# Neural-network predictions for known or invented materials (not first-principles results)

When Mn3TlGe2 (P212121) is calculated with ML-r2SCAN meta-GGA, the lead of parallel spins over the best other order is -55 meV per magnetic atom.

We ran ML-r2SCAN meta-GGA on Y₂NZn₂ (P4/mbm) and found that its mean sound speed is 3.27 km/s.

We ran ML-r²SCAN+rVV10 on SrCaSi4B4O16 (P3) and found that its predicted least direct gap with spin-orbit coupling is 6.56 eV.

When Mn5RuO12 (C2/m) is calculated with ML-r²SCAN+U+rVV10, the widest phonon gap is 2 cm-1.

We ran ML-r²SCAN+rVV10 on Sn₃Tl₂Rb₆As₆S₁₉ (P3̄m1) (300 K) and found that its frequency below which heat is carried (50%) is 24.5 cm-1.

We ran ML-r²SCAN with HSE06 band edges on the point defect Hᵢ in Zn₆Sb₃AsO₁₆ (Fmmm) (in the growth regime where the defect forms most readily) (remark: further charges may be stable) and found that its formation energy with Fermi level at valence band top (charge -1) is 4.55 eV.

We ran ML-HSE06 + SOC on ZnTe/AlAs0.5Sb0.5 on InAs(110) and found that its predicted second layer's gap is 1.45 eV.

We ran ML-r²SCAN+rVV10 on Ca5Li2Sb4O2 (C2/m) and found that its longitudinal sound speed is 4.62 km/s.

We ran ML-r2SCAN meta-GGA on Sn₄Y₃Ba₂ (P2₁/c) and found that its interband ε2 (1 eV) is 16.9.

We ran ML-r²SCAN shifted to the HSE06 gap on Y₃Sc₃SnGeAu₂S₁₄ (P6₃) and found that its onset of direct absorption at 10 per μm is 3.06 eV.

When Sc4PdZn3 (P4/mmm) is calculated with ML-r2SCAN meta-GGA, the daylight through a 10 nm film is 36.0 %.

We ran ML-HSE06 hybrid DFT on ScTlGeBr₆ (Imm2) and found that its predicted least direct gap is 3.48 eV.